Estimates, from a fitted model

# ML-estimated bulk modulus [GPa]; ML-estimated volume per atom [Å³ per atom]; ML-estimated coefficient of linear thermal expansion [10⁻⁶/K]; ML-estimated enthalpy of formation [eV/atom]; ML-estimated shear modulus [GPa]
barium tungsten oxide (Ba₃W₂O₇) 129 14.89 10.6 -2.73 64
BaCa(SiTe₃)₂ 26.3 33.5 16.8 -0.88 12.3
Ni2.4Mn0.6Sn0.9 144 13.47 14.3 -0.26 52
AlNi2C 173 10.28 11.5 -0.25 72
iron europium oxide (Fe₀.₆₉₇₅Eu₀.₂₃₂₅O) 144 11.62 12.7 -2.00 58
cesium chloride (CsCl₃) (I4/mcm) 8.9 32.6 49.6 -1.22 4.31
Mg0.4851Co0.0049Fe0.483Ti0.027O 157 10.07 10.8 -2.31 73
Ni₂Mo₃C₀.₈₆N₀.₁₄ 320 12.13 8.1 -0.14 129
thallium lead bromide (Tl₄PbBr₆) 18.3 33.2 31.4 -0.91 7.7
HoS₄Ta 67 21.5 9.9 -1.60 29.2
Ba₁₇Y₁₆Mg₈Pt₄O₅₇ 128 14.54 11.2 -3.18 66
In(CoB)2 176 10.48 10.4 -0.19 98
potassium barium aluminum oxide (K₃Ba₂AlO₇) 58 17.28 22.2 -2.26 22.5
Nb-Ru compound Nb₁.₃₇Ru₀.₆₃ (P4/mmm) 224 16.32 6.7 -0.24 86
Cs₀.₃K₁.₇TeBr₆ (Fm3̄m) 14.9 34.6 38.6 -1.14 7.0
tungsten phosphide (W₂P₃) 223 14.88 7.2 -0.45 121